Calculated results with some random noise added

Compound, Space group, System, Theory, Remark, Result
YOF, -, "Br_int carrying total charge -1, rhombohedral", approximate HSE06, "In r2SCAN a form with the displaced host atom further from the guest, or the host further rearranged, lies up to 0.3 eV below the lowest compact form", long-range migration barrier (within the (0 0 1) plane) 1.07 eV
In2O3, Ia-3, "Sn hopping via vacancies, bixbyite, on In's site, paired with a vacancy of In, charge -2", approximate r2SCAN, -, migration barrier (in all three dimensions) 2.43 eV
WS2, P63/mmc, "interstitial Be carrying total charge +2, bulk 2H", approximate r2SCAN, -, long-range migration barrier (within the (0 0 1) plane) 0.97 eV
LiTaO3, R3c, "interstitial bromine diffusion, rhombohedral, charge +1", approximate r2SCAN, -, kinetic barrier to long-range diffusion (along [1 2 -1]) 1.3 eV
Y2O3, Ia-3, "Na migration by the interstitial mechanism, bixbyite, charge +1", approximate r2SCAN, -, migration barrier (in all three dimensions) 0.88 eV
diamond, -, "Ga interstitial, q = +1", approximate r2SCAN, -, kinetic barrier to long-range diffusion (along [0 1 1]) 3.27 eV
"In0.5Ga0.5As, with In and Ga in alternate (001) planes (the real alloy is mostly random)", -, Br atom at an interstitial site in charge state -1, approximate r2SCAN, -, activation energy for migration (within the (0 0 1) plane) 0.57 eV
tetragonal SrTiO3, -, H in interstitial configuration with charge +1, approximate HSE06, -, migration energy (in all three dimensions) 0.9 eV
CaF2, -, "+2 state of Mg on interstitial sites, fluorite-type", approximate HSE06, -, migration barrier (in all three dimensions) 1.86 eV
HfZrO4, Pc, "S_int(+2), ordered ferroelectric", approximate r2SCAN, -, migration energy (along [1 0 0]) 1.53 eV
TiC, -, "substitutional Re on the Ti sublattice diffusing with a Ti vacancy, rock-salt", approximate r2SCAN, "The search reached its limit of time before it had tried every likely hop, so a lower path is likelier than usual; The C atoms round a vacancy of Ti can bond to each other in many ways, of which a search meets only some", kinetic barrier to long-range diffusion (in all three dimensions) 5.28 eV
BN, P63/mmc, "P migration by the interstitial mechanism, hexagonal, charge -1", approximate r2SCAN, -, migration energy (within the (0 0 1) plane) 0.98 eV